{"formula": "Ag(111) on a Fe2O3(10-11) substrate", "xc": "ML-r2SCAN+rVV10", "shortest nearest-neighbour distance across the interface [Å]": 2.3}
{"formula": "PdS2(001) on a SiGe(110) substrate", "xc": "ML-r2SCAN+rVV10", "shortest nearest-neighbour distance across the interface [Å]": 2.2}
{"formula": "Cs2S3(110) on a CaCd2Sb2(0001) substrate", "xc": "ML-r2SCAN+rVV10", "shortest nearest-neighbour distance across the interface [Å]": 2.6}
{"formula": "MnIr(112) on a Cu2HgGeS4(110) substrate", "xc": "ML-r2SCAN+rVV10", "shortest nearest-neighbour distance across the interface [Å]": 2.3}
{"formula": "HoMg(110) on a ScBO3(10-14) substrate, lattice match 2", "xc": "ML-r2SCAN+rVV10", "shortest nearest-neighbour distance across the interface [Å]": 2.2}
{"formula": "Pnma SrV2O6(001) on Pa-3 MgTe2(100)", "xc": "ML-r2SCAN+rVV10", "shortest nearest-neighbour distance across the interface [Å]": 2.0}
{"formula": "W5Si3(101) on a NbFeSb(110) substrate", "xc": "ML-r2SCAN+rVV10", "shortest nearest-neighbour distance across the interface [Å]": 2.4}
{"formula": "ScPt3(100) on a Tb(0001) substrate, lattice match 2", "xc": "ML-r2SCAN+rVV10", "shortest nearest-neighbour distance across the interface [Å]": 2.7}
{"formula": "P-43n Ag3PO4(110) on Immm K2PtS2(011), fit 2", "xc": "ML-r2SCAN+rVV10", "shortest nearest-neighbour distance across the interface [Å]": 2.4}
{"formula": "LaZn5(10-10) on a ZrS(001) substrate", "xc": "ML-r2SCAN+rVV10", "shortest nearest-neighbour distance across the interface [Å]": 2.4}
{"formula": "TiB2(10-11) on a WSe2(0001) substrate", "xc": "ML-r2SCAN+rVV10", "shortest nearest-neighbour distance across the interface [Å]": 2.7}
{"formula": "MgV2O6(001) on a BiTaO4(010) substrate", "xc": "ML-r2SCAN+rVV10", "shortest nearest-neighbour distance across the interface [Å]": 2.1}